Predictions of a model fitted to DFT for known or invented materials (not calculations)

compound & space group & method & electronic permittivity \\
\hline
Al$_2$B$_2$S$_3$Te$_3$ & P2$_1$/m & ML-r²SCAN and r²SCAN+rVV10 & 6.5 \\
AuCs$_2$Sn & I$\bar{4}$c2 & ML-DFT-r2SCAN & 8 \\
C3H9Br2N & P21/c & ML-r²SCAN and r²SCAN+rVV10 & 2.8 \\
Sr3As6O6N8 & P-3 & ML-DFT-r2SCAN & 4.1 \\